formula & space group & case & theory & remark & result \\
\hline
GdSbAs2 & Cm, monoclinic & - & ML-HSE06 & - & predicted band gap 0.00 eV \\
PdNiGe & P4/nmm, tetragonal & - & ML-r2SCAN & - & formation energy -0.41 eV per atom \\
Ti3Mo–a-Al2O3 interface & - & - & ML-r2SCAN & a learned potential made the glass; this method failed a lab check & effective work function 3.72 eV \\
Cd(0001)/ML h-BN & - & - & ML-r2SCAN+rVV10 & - & unrelaxed work of separation 0.32 J/m² \\
Ga2Al3Y6Gd4 & P63/mmc, hexagonal & - & ML-r2SCAN, quasi-harmonic to first order & - & mean linear thermal expansion at 300 K by r2SCAN 11.4 10⁻⁶/K \\
a-Se79Ga21 & - & - & an ML model of a learned potential & - & density 4.36 g/cm³ \\
Ca2ZnF8 & P-1 & (10-1) surface & ML-r2SCAN & - & ionization energy 8.56 eV \\
In(101) on GeO2(100) (rutile structure) & - & - & ML-r2SCAN+rVV10 & this method failed a lab check & work of separation 0.50 J/m² \\
fcc palladium & - & dilute Si dopant & ML-r2SCAN & - & heat of solution from its element -1.83 eV \\
AlGaP (Al fraction 0.5625)/AlGaP (Al fraction 0.875) (substrate: Al0.5Ga0.5P(110)) & - & - & ML-HSE06 + spin-orbit coupling & this method failed a lab check & electron barrier from the first layer into the second -0.19 eV \\
Pnma CuSbS2(001) on Fd-3m Si(110), fit 3 & - & - & ML-r2SCAN+rVV10 with HSE06 band edges & - & valence offset (film less substrate) -0.29 eV \\
I4/mcm Ta5Si3(110) on Fm-3m MgSe(100) & - & - & ML-r2SCAN+rVV10 & this method failed a lab check & work of separation 1.57 J/m² \\